Crystal & Space group & System & Method & Remark & Result \\
\hline
TiLa$_3$P$_5$ & P6$_3$/mcm, no. 193 & (0001) surface plane & ML-DFT-r2SCAN & - & surface energy 0.92 J/m² \\
V3Ir on 4H-SiC(000-1) & - & - & ML-DFT-r2SCAN & - & interface energy 2.07 J/m² \\
Pt$_3$YLa$_2$Ge$_4$ & Pca2$_1$, no. 29 & - & ML-DFT-r2SCAN & - & formation energy -1.11 eV per atom \\
SnCd$_4$CaGe$_3$N$_{14}$ & P1, no. 1 & - & ML-DFT-r2SCAN & - & electron effective mass 0.47 electron masses \\
TbFeSn & P-62m & neutral Tb vacancy, Tb-rich & ML-DFT-r2SCAN & - & formation energy 3.04 eV \\
cubic CdS(110) on a tetragonal CuGaSe$_2$(110) substrate, coincidence cell 2 & - & - & ML-r2SCAN+rVV10 with HSE06 band edges & - & valence offset (film less substrate) -1.19 eV \\
monoclinic BiVO$_4$(110) on a cubic InP(110) substrate & - & - & ML-r2SCAN+rVV10 with HSE06 band edges & - & valence offset (film less substrate) -1.77 eV \\
GaIn$_3$O$_6$ & Cmc2$_1$, no. 36 & neutral V$_\text{In}$ center, under indium-rich conditions & ML-DFT-r2SCAN & - & formation energy 8.01 eV \\
KBeP & P63/mmc & - & ML-DFT-r2SCAN & - & electronic permittivity 5.90 \\
crystalline W$_3$Ir on a-Al$_2$O$_3$, with 4.5 O/nm² at the interface & - & - & ML-DFT-r2SCAN & a learned potential made the glass & unrelaxed work of separation 2.14 J/m² \\
CoAl/3C-SiC(110) & - & - & ML-r2SCAN with HSE06 band edges & this method failed a lab check & electron barrier 0.55 eV \\
In0.9375Ga0.0625As/InP0.625Sb0.375 on InP(001) & - & - & ML-HSE06+SOC & this method failed a lab check & electron barrier from the first layer into the second 0.46 eV \\